Estimates, from a fitted model

Bear in mind that NbFe5 has an ML-estimated melting point of 1300 K.

Bear in mind that K2Tc3NiO8 has an ML-estimated atomic volume of 13.73 Å³.

Bear in mind that SrCu2Te2 has an ML-estimated lattice thermal conductivity of 1.25 W/(m K).

Bear in mind that Lu2Zn has an ML-estimated melting point of 1300 K.

Bear in mind that Cd2Pt3Se10Si has an ML-estimated formation enthalpy of -0.51 eV/atom.

Bear in mind that Ta0.588Mo0.392Ti0.98V0.04C2 has an ML-estimated Youngs modulus of 460 GPa.

Bear in mind that TbOF has an ML-estimated formation enthalpy of -4.2 eV/atom.

Bear in mind that GaSiSnSe has an ML-estimated band gap E_g of 1.1 eV.

Bear in mind that BaTm4Tl2SnS10 has an ML-estimated electron affinity of 2.50 eV.

Bear in mind that GaClO has an ML-estimated melting point of 1300 K.

Bear in mind that CaV2Ni2O8 has an ML-estimated elastic constant C44 of 50 GPa.

Bear in mind that RbEuS4Si has an ML-estimated band gap E_g of 2.0 eV.